Approximate values from a learned model for real and hypothetical materials (not first-principles results):

BaS3(001) [P-421m] grown on Ga2O3(100) [C2/m]; ML-r2SCAN+rVV10 (remark: this method failed a lab check); work of separation W_sep: 0.31 J m⁻²
Tl3PuS3 in P21/m, (001) surface, from the bulk band edges; ML-r2SCAN+rVV10; ionization potential: 3.84 eV
ScMgPtCu in F-43m; ML-r2SCAN, quasi-harmonic to first order; average linear CTE at room temperature (r2SCAN): 14.3 10⁻⁶/K
monoclinic Cd3S2O2 in P21/m; ML-r²SCAN; formation energy from the elements: -0.92 eV atom⁻¹
amorphous Ge49Sb24S27; ML-r2SCAN+rVV10 (remark: a learned potential made the glass); density: 4.77 g/cc
ScRe2 on β-Ga2O3(001); ML-r2SCAN with HSE06 band edges (remark: this method failed a lab check); n-type Schottky barrier height: -0.02 eV
trigonal TlPO4 in P-3m1; ML-r²SCAN; ion-clamped dielectric constant: 3.67
rhombohedral FeCl3 in R-3c, native chlorine interstitial; ML-r2SCAN with HSE06 band edges (remark: further charges may be stable); acceptor level (-/0) above Ev: 1.98 eV
ZnSe in P63mc, Se on Zn's site; ML-DD-RSH-CAM (remark: further charges may be stable); donor level (0/+) above Ev: 0.87 eV
triclinic FeTiNbO6 in P-1; ML-HSE; estimated electronic band gap: 3.54 eV
monoclinic Sc2Cu3Al9 in C2/c; ML-r²SCAN; shear elastic modulus: 70 GPa
melt-quenched amorphous Mg0.94H0.06 (density 3.035 g/cm³); ML-r2SCAN+rVV10 (remark: a learned potential made the glass); E: 93 GPa
hexagonal KV3Ni3 in P63/m, (31-40) slab; ML-r2SCAN+rVV10; work function φ: 3.11 eV
interface of KNbO3 with BiAlO3, pseudomorphic on CaTiO3(001); an ML model of a dielectric-dependent hybrid + SOC (remark: this method failed a lab check); conduction band step from KNbO3 to BiAlO3: 0.61 eV
interface of MgSe with In0.75Ga0.25As, pseudomorphic on GaSb(001); ML-HSE06 + SOC (remark: this method failed a lab check); conduction band step from MgSe to In0.75Ga0.25As: -1.31 eV
monoclinic CsNd2AsS5 in Cm, (111) slab; ML-RPBE; hydrogen adsorption energy calculated with the RPBE functional: 0.42 eV